Surrogate-model predictions

We ran ML-predicted r²SCAN+rVV10 on the Cu3Sn(021) (Pmmn)/BeAl2O4(100) (Pnma) interface (remark: this method failed a lab check: work of separation) and found that its work of separation is 1.43 J/m².
When the Cr2AlC(10-10) (P63/mmc)/Ti2GaC(0001) (P63/mmc) interface is calculated with ML-predicted r²SCAN+rVV10, the work of separation is 3.25 J/m².
We ran ML-predicted r²SCAN+rVV10 on the NaHF2(01-12) (R-3m)/AlInAs2(100) (P-4m2) [zincblende (110)] interface and found that its work of separation is 0.58 J/m².
When the Zr2Si(101) (I4/mcm)/GaN(10-10) (P63mc) interface is calculated with ML-predicted r²SCAN+rVV10 (remark: this method failed a lab check: work of separation), the work of separation is 2.74 J/m².
We ran ML-predicted r²SCAN+rVV10 on the TeO3(0001) (R-3c)/HfSe2(0001) (P-3m1) interface and found that its work of separation is 1.16 J/m².
We ran ML-predicted r²SCAN+rVV10 on the Si3N4(10-10) (P63/m)/GdTaO4(010) (P2/c) interface and found that its work of separation is 1.56 J/m².
When the LaCu2(10-11) (P6/mmm)/WB(112) (I41/amd) interface is calculated with ML-predicted r²SCAN+rVV10, the work of separation is 2.99 J/m².
We ran ML-predicted r²SCAN+rVV10 on the Rb2CaH4(001) (I4/mmm)/BP(100) (F-43m) interface and found that its work of separation is 1.46 J/m².
When the Mo3Ga(100) (Pm-3n)/ScN(100) (Fm-3m) interface is calculated with ML-predicted r²SCAN+rVV10 (remark: this method failed a lab check: work of separation), the work of separation is 2.11 J/m².
We ran ML-predicted r²SCAN+rVV10 on the Zr2Ni(211) (I4/mcm)/IrGe(101) (Pnma) interface and found that its work of separation is 4.2 J/m².
We ran ML-predicted r²SCAN+rVV10 on the W(111) (Im-3m)/RbLuS2(10-14) (R-3m) interface (remark: this method failed a lab check: work of separation) and found that its work of separation is 1.45 J/m².
When the LaMg(100) (Pm-3m)/HfRu(100) (Pm-3m) interface is calculated with ML-predicted r²SCAN+rVV10, the work of separation is 3.75 J/m².